{"formula": "a-Ge10Si13Te34Se43 (at.%)", "xc": "ML-HSE06", "remark": "a learned potential made the glass", "predicted bandgap energy with band tails omitted [eV]": 1.84}
{"formula": "a-Si0.55Sr0.3Al0.15O1.18N0.3", "xc": "ML-r2SCAN", "remark": "a learned potential made the glass", "predicted bandgap energy with band tails included [eV]": 3.49}
{"formula": "a-(SiO2)0.695(MgO)0.235(Sc2O3)0.07", "xc": "ML-r2SCAN", "remark": "a learned potential made the glass", "predicted bandgap energy with band tails included [eV]": 4.35}
{"formula": "amorphous La49Si39Mg12 oxynitride with 21% N", "xc": "ML-r2SCAN", "remark": "a learned potential made the glass", "predicted bandgap energy with band tails included [eV]": 3.27}
{"formula": "a-Si7As7Sb5Se65S16 (at.%)", "xc": "ML-r2SCAN+D3", "remark": "a learned potential made the glass", "predicted bandgap energy with band tails omitted [eV]": 1.67}
{"formula": "a-Ge12As21Se42S25 (at.%)", "xc": "ML-HSE06", "remark": "a learned potential made the glass", "predicted bandgap energy with band tails omitted [eV]": 2.53}
{"formula": "a-Ga20Sb20Te39Se21 (at.%)", "xc": "ML-HSE06", "remark": "a learned potential made the glass", "predicted bandgap energy with band tails omitted [eV]": 1.64}
{"formula": "a-(SiO2)0.718(Ta2O5)0.192(Al2O3)0.09", "xc": "ML-r2SCAN", "remark": "a learned potential made the glass", "predicted bandgap energy with band tails included [eV]": 3.82}